Learned estimates of DFT results for possibly hypothetical materials (not first-principles results).

trigonal Mg₄Nb₂O₉ (P-3c1, no. 165), Ti(Nb) by ML-DD-RSH-CAM (remark: further charges may be stable) -> transition level above valence band (0/-1) 2.0 eV
monoclinic YSbO₄ (P2/c, no. 13), V(O) by ML-HSE06 (remark: further charges may be stable) -> transition level above valence band (0/-1) 4.2 eV
rhombohedral SrSiF₆ (strontium hexafluorosilicate) (R-3m, no. 166), Al(Si) by ML-r²SCAN with HSE06 band edges (remark: further charges may be stable) -> transition level above valence band (0/-1) 2.5 eV
monoclinic KScSe₂ (P2₁/c, no. 14), V(Se) by ML-r²SCAN+rVV10 with HSE06 band edges (remark: further charges may be stable) -> transition level above valence band (0/-1) 2.6 eV